Machine-learning estimates, not calculations

{"compound": "diamond cubic silicon", "space_group": "Fd-3m", "system": "Cr_i-Mn_i complex", "method": "ML-predicted HSE06", "Eb (Cr_i[+1] + Mn_i[+1] → (Cr_i-Mn_i)[+2], > 0 is attractive) [eV]": 0.35}
{"compound": "tetragonal SrTiO3", "space_group": "I4/mcm", "system": "Al on Ti's site next to Ca on Ti's site", "method": "ML-estimated HSE06", "remark": "shallow levels aren't counted", "acceptor ionization energy (0/-1) [eV]": 0.54}
{"compound": "zincblende indium phosphide", "space_group": "F-43m", "system": "migration of the W_In–V_In pair, doubly negative", "method": "ML-estimated r2SCAN", "migration barrier [eV]": 2.05}
{"compound": "baddeleyite-type hafnium oxide", "system": "Fe_Hf-Mg_Hf complex", "method": "ML-HSE06", "remark": "shallow levels aren't counted", "E(-1/-3) - E_VBM [eV]": 1.8}
{"compound": "CuAu-type In0.5Ga0.5As", "system": "Te_As-F_i complex, long-range-ordered alloy", "method": "ML-estimated HSE06", "Eb (Te_As[+1] + F_i[-1] → (Te_As-F_i)[0], > 0 is attractive) [eV]": 0.43}
{"compound": "alpha-alumina", "space_group": "R-3c", "system": "Fe_Al-K_i complex", "method": "ML-HSE06", "remark": "shallow levels aren't counted", "E(+2/+1) - E_VBM [eV]": 0.73}
{"compound": "Si2N2O", "space_group": "Cmc21", "system": "Cl on N's site next to Sr on Si's site", "method": "ML-estimated HSE06", "Eb (Cl_N[-2] + Sr_Si[-2] → (Cl_N-Sr_Si)[-4], > 0 is attractive) [eV]": -0.64}
{"compound": "monoclinic gallium oxide", "system": "Li_i-O_i complex", "method": "estimated HSE06", "Eb (Li_i[+1] + O_i[0] → (Li_i-O_i)[+1], > 0 is attractive) [eV]": 0.31}
{"compound": "zincblende gallium phosphide", "space_group": "F-43m", "system": "migration of the N_P–V_P pair, singly negative", "method": "surrogate HSE06", "migration barrier [eV]": 2.59}
{"compound": "zincblende gallium arsenide", "space_group": "F-43m", "system": "interstitial manganese diffusion, triply positive", "method": "surrogate r2SCAN", "migration barrier [eV]": 0.96}
{"compound": "monoclinic zirconia", "space_group": "P21/c", "system": "Li_Zr-H_i complex", "method": "estimated HSE06", "remark": "shallow levels aren't counted", "E(0/-2) - E_VBM [eV]": 1.5}
{"compound": "fluorite-type calcium fluoride", "space_group": "Fm-3m", "system": "interstitial gold diffusion, singly negative", "method": "ML-predicted HSE06", "migration barrier [eV]": 0.94}
{"compound": "HfSiO4", "space_group": "I41/amd", "system": "Te migration by the vacancy mechanism, zircon-type, on O's site, paired with a vacancy of O, charge 0", "method": "estimated r2SCAN", "migration barrier [eV]": 4.2}
{"compound": "3C-silicon carbide", "system": "Sn_C-Co_i complex", "method": "estimated HSE06", "Eb (Sn_C[0] + Co_i[+2] → (Sn_C-Co_i)[+2], > 0 is attractive) [eV]": 0.39}
{"compound": "alpha-quartz silica", "system": "F_O-Li_i complex", "method": "ML-predicted HSE06", "Eb (F_O[+1] + Li_i[+1] → (F_O-Li_i)[+2], > 0 is attractive) [eV]": -1.11}
{"compound": "wurtzite zinc oxide", "space_group": "P63mc", "system": "interstitial palladium diffusion, doubly positive", "method": "estimated r2SCAN", "migration barrier [eV]": 0.98}
{"compound": "zircon-type ZrSiO4", "system": "Ti_Si-Y_Si complex", "method": "ML-estimated HSE06", "remark": "shallow levels aren't counted", "E(-1/-2) - E_VBM [eV]": 5.43}
{"compound": "wurtzite GaN", "space_group": "P63mc", "system": "interstitial Co next to interstitial N", "method": "ML-HSE06", "Eb (Co_i[+1] + N_i[0] → (Co_i-N_i)[+1], > 0 is attractive) [eV]": 1.12}
{"compound": "monoclinic IGZO", "space_group": "P2/m", "system": "Be_Zn-P_Ga complex, long-range-ordered alloy", "method": "ML-HSE06", "Eb (Fermi level at the valence band maximum, > 0 is attractive) [eV]": -0.14}
{"compound": "molybdenite (molybdenum disulfide)", "space_group": "P63/mmc", "system": "In_Mo-O_i complex", "method": "ML-predicted HSE06", "Eb (neutral pair from neutral constituents, > 0 is attractive) [eV]": 0.04}
{"compound": "β-silicon nitride", "space_group": "P63/m", "system": "Lu_Si-O_N complex", "method": "ML-estimated HSE06", "Eb (Fermi level at the conduction band minimum, > 0 is attractive) [eV]": -0.53}
{"compound": "bixbyite indium oxide", "space_group": "Ia-3", "system": "interstitial nickel diffusion, net charge 0", "method": "surrogate r2SCAN", "migration barrier [eV]": 0.93}
{"compound": "rhombohedral perovskite lanthanum aluminate", "system": "C_O-Zr_La complex", "method": "ML-estimated HSE06", "Eb (C_O[+2] + Zr_La[+1] → (C_O-Zr_La)[+3], > 0 is attractive) [eV]": 0.76}
{"compound": "wurtzite aluminum nitride", "system": "Li_Al-Na_Al complex", "method": "ML-HSE06", "Eb (Fermi level at the conduction band minimum, > 0 is attractive) [eV]": -1.94}
{"compound": "orthorhombic yttrium fluoride", "space_group": "Pnma", "system": "migration of the N_F–V_F pair, singly negative", "method": "surrogate HSE06", "migration barrier [eV]": 0.88}
{"compound": "rhombohedral lithium tantalate", "space_group": "R3c", "system": "migration of the S_O–V_O pair, net charge 0", "method": "surrogate r2SCAN", "migration barrier [eV]": 3.42}
{"compound": "bixbyite scandium oxide", "space_group": "Ia-3", "system": "interstitial molybdenum diffusion, net charge +6", "method": "ML-estimated r2SCAN", "migration barrier [eV]": 2.56}
{"compound": "2H-WSe2", "space_group": "P63/mmc", "system": "C on Se's site next to interstitial Ni", "method": "ML-predicted HSE06", "remark": "shallow levels aren't counted", "acceptor ionization energy (0/-1) [eV]": 0.89}
{"compound": "rutile tin dioxide", "system": "Sr_Sn-H_i complex", "method": "ML-predicted HSE06", "Eb (Sr_Sn[-2] + H_i[+1] → (Sr_Sn-H_i)[-1], > 0 is attractive) [eV]": 1.34}
{"compound": "diamond-cubic germanium", "system": "N_Ge-P_Ge complex", "method": "ML-predicted HSE06", "Eb (N_Ge[-1] + P_Ge[+1] → (N_Ge-P_Ge)[0], > 0 is attractive) [eV]": 1.1}
{"compound": "romarchite (tin monoxide)", "system": "Be_Sn-C_i complex", "method": "ML-HSE06", "remark": "shallow levels aren't counted", "E(+2/+1) - E_VBM [eV]": 0.13}
{"compound": "rutile (titanium dioxide)", "system": "N_O-Na_i complex", "method": "estimated HSE06", "remark": "shallow levels aren't counted", "E(+6/0) - E_VBM [eV]": 1.53}